| formula | symmetry | case | method | remark | result |
|---|---|---|---|---|---|
| Ca2 Pt5 Sc1 | Fmmm, No. 69 | - | ML-r2SCAN meta-GGA | - | crystal density 12.3 g/cc |
| AlH5C6Cl2O | P-1 | - | ML-r2SCAN+rVV10 | - | c-axis electron effective mass 3.1 m_0 |
| triclinic C₄H₅AgN₄S₂ | P-1, no. 2 | - | ML-r2SCAN + SOC | - | electronic band gap at the r2SCAN+SOC level 3.21 eV |
| Cu$_3$AsS$_4$(010) (Pmn2$_1$) grown on InN(11$\bar{2}$0) (P6$_3$mc) | - | - | ML-r2SCAN+rVV10 | - | minimum interfacial distance 1.86 Å |
| Ca2Ti4Ir9O24 | P42/m | - | ML-r2SCAN+U | - | effective hole mass parallel to the ab plane 5.7 m_0 |
| Cu2CoInO5 | C2/m | - | ML-r2SCAN+U shifted to the HSE06 gap | - | ν$_d$ 9.6 |
| Nb1 O5 V1 | Pnma, No. 62 | O self-interstitial (O$_{\mathrm{i}}$), optimal growth conditions for forming the defect | ML-r2SCAN with HSE06 band edges | further charges may be stable | formation energy at the VBM for charge state 0 2.23 eV |
| Rb1 Sb1 Se4 Si1 | P2$_1$/m, No. 11 | - | ML-r2SCAN+rVV10 | - | density of states effective mass of holes 2.65 m_0 |
| In3 Ir1 Pd2 Y3 | P$\bar{6}$2m, No. 189 | - | ML-r2SCAN meta-GGA | - | lowest free-carrier plasma energy 3.04 eV |
| C14H19N2O2 | P212121 | - | ML-r2SCAN+rVV10 | - | predicted slope of E$_g$ versus the natural logarithm of volume 0.47 eV |
| H8 Mg2 Sr1 Zn1 | P$\bar{3}$m1, No. 164 | absolute temperature 300 K | ML-r2SCAN meta-GGA | - | phonon thermal conductivity (κ$_{ph}$) 3.40 W m⁻¹ K⁻¹ |
| Ni$_3$N(10$\bar{1}$1) (P6$_3$22) grown on TlSe(110) (I4/mcm) | - | - | ML-r2SCAN+rVV10 | - | minimum interfacial distance 2.24 Å |